Surrogate-model predictions

When Pt3Sn(111) on β-gallia-type Ga2O3(010) is calculated with estimated r2SCAN+rVV10 (remark: this method failed a lab check: a work of adhesion's change between two substrates), the work of separation is 1.68 J/m². When a monoclinic Nb6C5(021)/fcc Cu(100) junction is calculated with estimated r2SCAN+rVV10, the work of separation is 2.85 J/m². When a CsCl-type TmTl(100)/half-Heusler YNiSb(110) junction is calculated with estimated r2SCAN+rVV10 (remark: this method failed a lab check: work of separation), the work of separation is 2.23 J/m². When a hexagonal MnAs(10-10)/tetragonal TiAl3(001) junction is calculated with estimated r2SCAN+rVV10, the work of separation is 2.31 J/m². We ran estimated r2SCAN+rVV10 on a cubic GeTe(110)/tetragonal ThOTe(001) junction and found that its work of separation is 0.39 J/m². We ran estimated r2SCAN+rVV10 on Ta(110) on YTaO4(−111) (M′-fergusonite structure) (remark: this method failed a lab check: a work of adhesion's change between two substrates) and found that its work of separation is 1.97 J/m². When an orthorhombic TiSi(110)/cubic SnTe(110) junction is calculated with estimated r2SCAN+rVV10 (remark: this method failed a lab check: work of separation), the work of separation is 1.2 J/m². We ran estimated r2SCAN+rVV10 on a monoclinic Hf2Te(001)/Ruddlesden-Popper Ca3Ti2O7(100) junction (remark: this method failed a lab check: work of separation) and found that its work of separation is 1.22 J/m². When a tetragonal CsN3(100)/trigonal Pr2O3(0001) junction is calculated with estimated r2SCAN+rVV10, the work of separation is 0.74 J/m². We ran estimated r2SCAN+rVV10 on an orthorhombic Ru2Si(100)/spinel MgIn2S4(100) junction (remark: this method failed a lab check: work of separation) and found that its work of separation is 2.2 J/m². We ran estimated r2SCAN+rVV10 on a rock-salt KI(100)/pyrochlore Ca2Ta2O7(100) junction and found that its work of separation is 0.59 J/m². We ran estimated r2SCAN+rVV10 on a tetragonal Cr5B3(101)/bcc V(110) junction and found that its work of separation is 5.92 J/m². We ran estimated r2SCAN+rVV10 on R-3c InF3(01-12) on R-3m RbTbSe2(10-14) and found that its work of separation is 0.71 J/m². When Ca(111) on SrVO3(110) is calculated with estimated r2SCAN+rVV10 (remark: this method has passed no lab check, and failed one on pairs that react), the work of separation is 1.94 J/m². When Pd(001) on ZnAl2O4(001) is calculated with estimated r2SCAN+rVV10 (remark: this method failed a lab check: a work of adhesion's change between two substrates), the work of separation is 1.2 J/m². We ran estimated r2SCAN+rVV10 on a fcc Ag(100)/Mn5Si3-type Y5Si3(10-10) junction and found that its work of separation is 2.2 J/m².